* C10H12Gd2O14 (P-1): ML-r2SCAN+rVV10 distance to the next conduction band 0.04 eV
* BaSr3Te4 (P4/mmm): ML-r2SCAN+rVV10 distance to the next conduction band 0.00 eV